Surrogate-model predictions

compound  method  remark  ideal work of separation [J m-2]
tetragonal Nb<sub>5</sub>Si<sub>3</sub> (100) grown on orthorhombic BaPd (010)  ML-predicted r²SCAN+rVV10  -  1.72
P63/mmc Ti2AlC(0001) on Pnma NdScO3(100)  ML-predicted r²SCAN+rVV10  this method failed a lab check: work of separation  2.58
cubic Co<sub>2</sub>MnSn (110) grown on cubic CoCr<sub>2</sub>O<sub>4</sub> (110)  ML-predicted r²SCAN+rVV10  this method failed a lab check: work of separation  2.11
trigonal Ag<sub>2</sub>F (10-10) grown on tetragonal Mo<sub>2</sub>N (101)  ML-predicted r²SCAN+rVV10  -  2.88
hexagonal Co (0001) grown on trigonal BaMg<sub>2</sub>As<sub>2</sub> (10-11)  ML-predicted r²SCAN+rVV10  this method failed a lab check: work of separation  1.34
Pm-3m ErMg(111) on P63/mmc V2GaC(0001)  ML-predicted r²SCAN+rVV10  -  3.22
KMgF<sub>3</sub> (110)/Pb (001) interface  ML-predicted r²SCAN+rVV10  this method failed a lab check: a work of adhesion's change between two substrates  0.31
orthorhombic LaOS (201) grown on cubic PbS (100)  ML-predicted r²SCAN+rVV10  -  0.68
trigonal NiTe<sub>2</sub> (0001) grown on hexagonal Ru<sub>7</sub>B<sub>3</sub> (0001)  ML-predicted r²SCAN+rVV10  -  2.9
cubic SrHg (110) grown on rhombohedral Ba<sub>3</sub>P<sub>2</sub>O<sub>8</sub> (0001)  ML-predicted r²SCAN+rVV10  this method failed a lab check: work of separation  0.47
tetragonal Ta<sub>2</sub>Si (112) grown on cubic AlSb (111)A  ML-predicted r²SCAN+rVV10  this method failed a lab check: work of separation  2.74
cubic Ge (110) grown on cubic MgSe (100)  ML-predicted r²SCAN+rVV10  -  0.58
tetragonal CoPt (001) grown on hexagonal V<sub>2</sub>AlC (10-10)  ML-predicted r²SCAN+rVV10  -  3.22
cubic TbMg (100) grown on orthorhombic ZrGe<sub>2</sub> (021)  ML-predicted r²SCAN+rVV10  -  2.67
Pm-3m LuPd(111) on R-3m RbDyS2(0001)  ML-predicted r²SCAN+rVV10  this method failed a lab check: work of separation  0.4
Pm-3n Mo3Ga(111) on I-42d SiO2(110)  ML-predicted r²SCAN+rVV10  this method failed a lab check: work of separation  2.43
tetragonal NbPd<sub>3</sub> (001) grown on cubic ThP (100)  ML-predicted r²SCAN+rVV10  -  2.66
I4/mmm Y2BiO2(103) on Fddd TiSi2(111)  ML-predicted r²SCAN+rVV10  -  1.1
trigonal La<sub>2</sub>O<sub>2</sub>Se (0001) grown on orthorhombic MoO<sub>3</sub> (100)  ML-predicted r²SCAN+rVV10  -  0.65
Fe(110) on YAlO3(001) (orthorhombic perovskite structure)  ML-predicted r²SCAN+rVV10  this method failed a lab check: a work of adhesion's change between two substrates  1.78
Pnma SnSe(100) on Fm-3m KCl(110)  ML-predicted r²SCAN+rVV10  -  0.27
orthorhombic V<sub>3</sub>B<sub>4</sub> (001) grown on hexagonal Cr<sub>2</sub>AlC (10-10)  ML-predicted r²SCAN+rVV10  -  3.72
I4/mmm MoSi2(101) on Pm-3m BaSnO3(100)  ML-predicted r²SCAN+rVV10  this method failed a lab check: work of separation  2.66
Pd(001) on B-ended NbB2(0001) (aluminium diboride structure)  ML-predicted r²SCAN+rVV10  this method has passed no lab check, and failed one on pairs that react  4.26
P63/mmc Ru(10-11) on I4/mmm In(001)  ML-predicted r²SCAN+rVV10  -  2.95
hexagonal Zr (10-10) grown on SiO<sub>2</sub> (001) [P4<sub>1</sub>2<sub>1</sub>2]  ML-predicted r²SCAN+rVV10  this method failed a lab check: work of separation  3.24
cubic Rb<sub>2</sub>S (111) grown on rhombohedral SrCN<sub>2</sub> (01-12)  ML-predicted r²SCAN+rVV10  -  0.27
I41md NbP(001) on Pnma ZrPtGe(001)  ML-predicted r²SCAN+rVV10  -  4.1
trigonal Sc<sub>2</sub>C (01-11) grown on cubic Ge (100)  ML-predicted r²SCAN+rVV10  this method failed a lab check: work of separation  1.96
hexagonal Tm (0001) grown on cubic NaCl (100)  ML-predicted r²SCAN+rVV10  this method failed a lab check: work of separation  0.5
Im-3m V(100) on R3m Sb2TeSe2(0001)  ML-predicted r²SCAN+rVV10  this method failed a lab check: work of separation  2.43
hexagonal FeSn (0001) grown on cubic TmTl (111)  ML-predicted r²SCAN+rVV10  -  2.7